Estimates, from a fitted model

# ML-estimated melting point [kelvins]
K8CeO6 | 1195
Cs3MnCl5 | 814
rhombohedral Bi2Cu0.008Ag0.002Te2S (R-3m) | 896
TiI2O7 | 845
Rb7V3PbO13 | 1161
RbS2 | 664
Tm26Ru8Cd9 | 1331
CrPtIn | 1520
K0.4Cs0.6Cl | 892
Ba2Ca(AuO2)6 | 1520
CoAgF | 1118
Cd3Hg | 488
PdGe2 | 900
Ba5Ti3H22 | 1005
Ti4Cu12POs | 1399
IF | 352